Surrogate-model predictions

diamond cubic Si (Fd-3m), Hf on Si's site next to interstitial Cu by estimated HSE06 (remark: shallow levels aren't counted) => (+1/0) level relative to the valence band maximum 1.03 eV
monoclinic HfO2 (P21/c, no. 14), Si_Hf-Fe_i pair by estimated HSE06 (remark: shallow levels aren't counted) => acceptor ionization energy (0/−1) 4.77 eV
monoclinic ZrO2 (P21/c, no. 14), Ca_Zr-Cu_i pair by ML-estimated HSE06 (remark: shallow levels aren't counted) => (+1/0) level relative to the valence band maximum 0.94 eV
wurtzite GaN (P63mc, no. 186), Ag_Ga-Ge_Ga pair by surrogate HSE06 (remark: shallow levels aren't counted) => acceptor ionization energy (0/−1) 1.23 eV
cubic In2O3, F_O-Fe_i pair by ML-HSE06 (remark: shallow levels aren't counted) => (+3/+2) level relative to the valence band maximum 1.49 eV
h-BN, N_B-Cu_i pair by surrogate HSE06 (remark: shallow levels aren't counted) => acceptor ionization energy (0/−1) 4.35 eV
C (Fd-3m, no. 227), B_C-V_C pair by ML-predicted HSE06 (remark: shallow levels aren't counted) => (−2/−3) level relative to the valence band maximum 4.78 eV
zinc-blende ZnSe (F-43m), C on Se's site next to P on Se's site by surrogate HSE06 (remark: shallow levels aren't counted) => (−2/−3) level relative to the valence band maximum 1.48 eV
4H-SiC (P63mc, no. 186), Cl_C-N_C pair by surrogate HSE06 (remark: shallow levels aren't counted) => (+3/+2) level relative to the valence band maximum 1.57 eV
hafnium zirconium oxide HfZrO4 (Pc, no. 7), Sc_Zr-V_Zr pair, ordered alloy by ML-HSE06 (remark: shallow levels aren't counted) => (−2/−3) level relative to the valence band maximum 1.89 eV
quartz (SiO2) (P3221, no. 154), As_Si-Na_i pair by ML-HSE06 (remark: shallow levels aren't counted) => (0/−2) level relative to the valence band maximum 7.19 eV
A-type La2O3, C_La-N_O pair by estimated HSE06 (remark: shallow levels aren't counted) => (+8/+6) level relative to the valence band maximum 0.41 eV
2H-MoS2 (P63/mmc), Se on S's site next to Sn on Mo's site by estimated HSE06 (remark: shallow levels aren't counted) => acceptor ionization energy (0/−1) 0.2 eV
alpha-Al2O3 (R-3c), Fe on Al's site next to interstitial H by estimated HSE06 (remark: shallow levels aren't counted) => (+2/+1) level relative to the valence band maximum 0.7 eV
2H-WSe2 (P63/mmc, no. 194), Zr_W-F_i pair by ML-predicted HSE06 (remark: shallow levels aren't counted) => (−2/−3) level relative to the valence band maximum 1 eV
zinc blende GaP (F-43m, no. 216), Mg_Ga-Be_i pair by estimated HSE06 (remark: shallow levels aren't counted) => (+1/−1) level relative to the valence band maximum 1.71 eV
periclase (MgO), P_Mg-Na_i pair by ML-HSE06 (remark: shallow levels aren't counted) => (+4/+2) level relative to the valence band maximum 2.49 eV